# Output of a DFT surrogate (not calculations)

## CSi$_{9}$Ti$_{15}$ (space group P6$_{3}$mc), neutral silicon vacancy, at the Si-rich extreme
ML-r²SCAN results
formation energy: 3.64 eV

## amorphous Si–Ba–La–O–N (24.7 at.% Si, 8.9 at.% Ba, 8.9 at.% La, 28.7 at.% O and 28.7 at.% N)
ML-r²SCAN+rVV10 results
remark: a learned potential made the glass
density: 4.44 g/cm³

## Ag2GeSeS2 (space group P2)
ML-r²SCAN+rVV10 results
electron effective mass: 0.174 m_e

## MgV$_{2}$O$_{6}$ (magnesium metavanadate) (space group C2/c), (110) surface
ML-r²SCAN+U results
ionization potential: 8.84 eV

## ruthenium germanide Ru$_{9}$Ge (space group P4/mmm), (103) surface
ML-r²SCAN results
surface energy: 2.40 J/m2

## phenacite-type lithium tungsten oxide
ML-r²SCAN results
static dielectric constant: 4.96

## scandium nickel ruthenium phosphide ScNiRuP$_{2}$ (space group I-4m2), (112) surface
ML-r²SCAN results
work function: 4.47 eV

## C4H9ZnCl3N2O (space group P21/c)
ML-r²SCAN+rVV10 results
estimated band gap: 5.24 eV

## amorphous Zn–Ga–O (45.1 at.% Zn, 3.9 at.% Ga and 51 at.% O)
ML-r²SCAN+rVV10 results
remark: a learned potential made the glass
formation energy: -1.57 eV/atom

## AlThC (space group P4/nmm), (111) surface
ML-r²SCAN results
work function: 3.02 eV

## Ba3Ag3Pt2 (space group Pmmm)
ML-r²SCAN results
bulk modulus: 44.4 GPa

## CsLiZrI6 (space group P-31c)
ML-HSE results
estimated band gap: 2.88 eV